Machine-learning estimates, not calculations

{"compound": "alpha-Al2O3", "space_group": "R-3c", "system": "nearest-neighbour pair of a single C atom replacing O and an extra Cu atom between lattice sites", "method": "ML-HSE06", "association energy for C_O(+3) + Cu_i(+2) → C_O–Cu_i(+5) [eV]": -1.44}
{"compound": "wurtzite AlN", "space_group": "P63mc", "system": "Be on Al's site next to Cd on Al's site", "method": "surrogate HSE06", "binding energy (positive if they attract) (Be_Al(-1) + Cd_Al(-1) → Be_Al–Cd_Al(-2)) [eV]": -0.45}
{"compound": "wurtzite GaN", "space_group": "P63mc", "system": "complex of the gallium vacancy and a gallium vacancy", "method": "estimated HSE06", "binding energy (positive if they attract) (v_Ga(0) + v_Ga(0) → v_Ga–v_Ga(0)) [eV]": 1.22}
{"compound": "4H-SiC", "system": "extra N atom between lattice sites and Sc occupying one Si site side by side", "method": "estimated HSE06", "binding energy in the neutral charge state [eV]": 1.69}
{"compound": "Hf0.5Zr0.5O2 in hafnia's polar orthorhombic form, with Hf and Zr in alternate (001) planes", "system": "Ge replacing a Zr atom next to a Ti atom occupying a Hf site", "method": "ML-predicted HSE06", "energy lowering upon pairing, Ge_Zr(+1) + Ti_Hf(0) → Ge_Zr–Ti_Hf(+1) [eV]": 0.23}
{"compound": "rock-salt MgO", "system": "complex of substitutional Sn on the Mg site and the Sc_Mg substitutional defect at nearest-neighbour separation", "method": "ML-estimated HSE06", "stabilization energy of the pair in Sc_Mg(0) + Sn_Mg(-1) + e⁻ → Sc_Mg–Sn_Mg(-2) [eV]": 0.84}
{"compound": "monoclinic ZrO2", "system": "substitutional In on the Zr site paired with the F_O substitutional defect at nearest-neighbour distance", "method": "ML-HSE06", "binding energy of the +1 complex [eV]": 0.23}
{"compound": "monoclinic HfO2", "system": "Li_i interstitial beside W on the Hf site", "method": "ML-predicted HSE06", "binding energy (attraction positive) for W_Hf(0) + Li_i(+1) → W_Hf–Li_i(+1) [eV]": 0.15}
{"compound": "α-quartz SiO2", "system": "single Al atom replacing Si and a single Li atom replacing Si on neighbouring sites", "method": "ML-HSE06", "binding energy (positive if they attract) (Al_Si(-1) + Li_Si(+1) → Al_Si–Li_Si(0)) [eV]": 1.9}
{"compound": "silicon", "system": "complex of the O-on-Si substitution and one C atom in an interstitial position at nearest-neighbour separation", "method": "estimated HSE06", "binding energy, neutral complex from neutral partners [eV]": 3.1}
{"compound": "β-Si3N4", "system": "complex of a Te_N substitution and an O interstitial", "method": "ML-HSE06", "binding energy with the Fermi level at the valence band's top [eV]": 1.77}
{"compound": "β-Ga2O3", "system": "Si_Ga substitutional defect adjacent to Mo substituting for Ga", "method": "surrogate HSE06", "binding energy (positive if they attract) (Mo_Ga(+1) + Si_Ga(+1) → Mo_Ga–Si_Ga(+2)) [eV]": -0.33}
{"compound": "α-quartz GeO2", "system": "interstitial H paired with a Na interstitial", "method": "ML-estimated HSE06", "binding energy (positive if they attract) (H_i(+1) + Na_i(+1) → H_i–Na_i(+2)) [eV]": -0.58}
{"compound": "cubic In2O3", "system": "C substituting for O and interstitial N side by side", "method": "ML-HSE06", "association energy for C_O(+4) + N_i(-1) → C_O–N_i(+3) [eV]": 3.49}
{"compound": "hexagonal La2O3", "system": "V_La-Mn_i complex", "method": "estimated HSE06", "binding energy, neutral complex from neutral partners [eV]": 7.47}
{"compound": "diamond", "system": "In_C-O_C pair", "method": "ML-HSE06", "binding energy at E_F = the conduction band's bottom [eV]": 3.43}
{"compound": "zinc-blende BAs", "system": "Sb substituting for B next to an extra, interstitial As atom", "method": "ML-HSE06", "pair binding energy for a Fermi level at the valence band's top [eV]": -0.54}
{"compound": "hafnon (HfSiO4)", "system": "Ta_Si substitutional defect and Mg at a site normally held by Hf on neighbouring sites", "method": "ML-predicted HSE06", "fixed-charge binding energy (q = -2) [eV]": 0.35}
{"compound": "ZB InP", "system": "complex of Ga substituting for P and Y replacing an In atom", "method": "ML-estimated HSE06", "energy gain upon Ga_P(+2) + Y_In(0) → Ga_P–Y_In(+2) [eV]": 0.26}
{"compound": "rhombohedral LaAlO3", "system": "one Ba atom in place of a host La atom and Zr substituting for Al on neighbouring sites", "method": "ML-predicted HSE06", "complex binding energy with E_F at mid-gap [eV]": 0.19}
{"compound": "germanium", "system": "1NN complex of the Au_Ge substitutional defect with the Sb-on-Ge substitution", "method": "ML-predicted HSE06", "binding energy (positive if they attract) (between neutral defects) [eV]": 1.08}
{"compound": "sinoite (Si2N2O)", "system": "Be occupying one Si site in the first coordination shell of Na substituting for Si", "method": "ML-HSE06", "binding energy (attraction positive) for Be_Si(-2) + Na_Si(-3) → Be_Si–Na_Si(-5) [eV]": -2.47}
{"compound": "ZnTe", "space_group": "F-43m", "system": "1NN complex of an extra F atom between lattice sites with substitutional Cl on the Te site", "method": "ML-HSE06", "binding energy (positive if they attract) (Cl_Te(-1) + F_i(-1) → Cl_Te–F_i(-2)) [eV]": 0.11}
{"compound": "2H-MoS2", "space_group": "P63/mmc", "system": "F on S's site next to interstitial K", "method": "surrogate HSE06", "binding energy for E_F pinned at the conduction band's bottom [eV]": 0.77}